Estimated by a model fitted to DFT

β-Ga2O3, 1NN complex of Cl at an interstitial site with a single F interstitial by ML-HSE06 => reaction energy gain for Cl_i(+1) + F_i(-1) → Cl_i–F_i(0) 1.06 eV
monoclinic HfO2 (P21/c), interstitial Cr next to interstitial vanadium (V, which isn't a vacancy) by estimated HSE => E_bind (Crᵢ³⁺ + vanadiumᵢ³⁺ ⇌ (Crᵢ-vanadiumᵢ)⁶⁺, > 0 is attractive) -1.52 eV
wurtzite ZnO, C occupying one O site and the Ag-on-Zn substitution on neighbouring sites by ML-predicted HSE06 => charge-neutral pair binding energy 1.11 eV
diamond cubic Si, 1NN complex of the Co_i defect with one Se atom in place of a host Si atom by surrogate HSE06 => E_B (neutral) 0.63 eV
4H-SiC (P63mc), interstitial cobalt beside a C_i interstitial by surrogate HSE06 => stabilization energy of the pair in C_i(+1) + Co_i(+1) → C_i–Co_i(+2) 0.65 eV
bulk hexagonal BN, Si-on-B substitution in the first coordination shell of one Li atom in place of a host B atom by estimated HSE06 => binding energy of the -2 complex 0.82 eV
bulk 2H-MoS2, complex of substitutional Ag on the Mo sublattice and a Fe_i interstitial by ML-HSE06 => association energy for Ag_Mo(-2) + Fe_i(+1) → Ag_Mo–Fe_i(-1) 1.91 eV
MgO (Fm-3m), N_O-Cu_i complex by ML-HSE06 => pair binding energy (N_O(+1) + Cu_i(+2) → N_O–Cu_i(+3)) -0.17 eV